Surrogate-model predictions for known or invented materials:

[ML-r2SCAN+rVV10] a-Ge–Sb–Te–Se (9 at.% Ge, 29 at.% Sb, 40 at.% Te and 22 at.% Se) (remark: a learned potential made the glass): ΔE_f = -0.1 eV atom⁻¹
[ML-r²SCAN] a-Fe–Ta–P (75 at.% Fe, 8 at.% Ta and 17 at.% P) (remark: a learned potential made the glass): ΔE_f = -0.1 eV atom⁻¹
[ML-r2SCAN+rVV10] amorphous hafnium scandium oxide (Sc/(Hf+Sc) = 0.3) (remark: a learned potential made the glass): ΔE_f = -3.8 eV atom⁻¹
[ML-r2SCAN+rVV10] amorphous silicon lanthanum boron zirconium oxide (La/(Si+La+B+Zr) = 0.32, B/(Si+La+B+Zr) = 0.16, Zr/(Si+La+B+Zr) = 0.06) (remark: a learned potential made the glass): ΔE_f = -3.2 eV atom⁻¹
[ML-r2SCAN+rVV10] a-Ge–Te–Se (31 at.% Ge, 35 at.% Te and 34 at.% Se) (remark: a learned potential made the glass): ΔE_f = -0.1 eV atom⁻¹
[ML-r2SCAN+rVV10] amorphous Si41Sn40Al17Zn2 oxide (remark: a learned potential made the glass): ΔE_f = -2.4 eV atom⁻¹
[ML-r²SCAN] amorphous Co57Hf19Ge16Zr8 (remark: a learned potential made the glass): ΔE_f = -0.2 eV atom⁻¹
[ML-r2SCAN+rVV10] amorphous Al42Si40B18 oxide (remark: a learned potential made the glass): ΔE_f = -3.0 eV atom⁻¹
[ML-r2SCAN+rVV10] a-Ge–Sb–Se–S (50 at.% Ge, 8 at.% Sb, 18 at.% Se and 24 at.% S) (remark: a learned potential made the glass): ΔE_f = -0.1 eV atom⁻¹
[ML-r2SCAN+rVV10] a-W–H (86 at.% W and 14 at.% H, 2.292 g/cm3) (remark: a learned potential made the glass): ΔE_f = 0.5 eV atom⁻¹
[ML-r2SCAN+rVV10] a-In–As–Se (16 at.% In, 23 at.% As and 61 at.% Se) (remark: a learned potential made the glass): ΔE_f = -0.2 eV atom⁻¹
[ML-r2SCAN+rVV10] amorphous As28Se65S7 (remark: a learned potential made the glass): ΔE_f = 0.0 eV atom⁻¹
[ML-r2SCAN+rVV10] a-P–Te–S (8 at.% P, 53 at.% Te and 39 at.% S) (remark: a learned potential made the glass): ΔE_f = 0.1 eV atom⁻¹
[ML-r2SCAN+rVV10] a-In–Sb–Te–Se (28 at.% In, 38 at.% Sb, 22 at.% Te and 12 at.% Se) (remark: a learned potential made the glass): ΔE_f = -0.1 eV atom⁻¹
[ML-r²SCAN] a-Fe–Zr–B (73 at.% Fe, 8 at.% Zr and 19 at.% B) (remark: a learned potential made the glass): ΔE_f = 0.0 eV atom⁻¹
[ML-r2SCAN+rVV10] amorphous Al49B42Si9 oxide (remark: a learned potential made the glass): ΔE_f = -2.9 eV atom⁻¹